Estimates, from a fitted model

For each compound: ML-estimated dielectric constant; ML-estimated melting point [kelvins]; ML-estimated Young's modulus [GPa]
MgNb2CO8: 15.7 1500 138
AlLa2O9SnTa: 20.9 2000 180
GdFeWO6: 23.9 1700 158
As2Ga3P: 12.4 1400 121
MnNiO6Sb2 (P21/c): 14.9 1400 165
Ca2O6TeZn: 14.8 1900 164
ErInO3: 12.1 2300 175
Cu2F9: 5.2 380 34.9
BrLa2O4Pr: 18.5 2100 101
RbCu3AgMo4O16 (P21/c): 10.9 1100 64
Ba2LuNbO6: 38.0 2800 222
Er3Fe3O23Ta4Ti2: 30.1 1800 203
As2Ba5Nb2Se15: 16.9 1200 41.4
YbLuO3: 19.9 2600 202
BaNd2Ge0.6Ti2.4O10: 45.2 1800 186
Ba4Fe3GdO10: 20.2 1900 111